Machine-learning estimates:

At the ML-DFT (r2SCAN) level, Pd9Si2 (010) in Pnma shows a r2SCAN-calculated adsorption energy E_ads for CO of -1.8 eV.

At the ML-DFT (r2SCAN) level, the (0001) surface of Sc3CuC2 in P63/mmc shows a r2SCAN-calculated adsorption energy E_ads for H2O of -1.1 eV.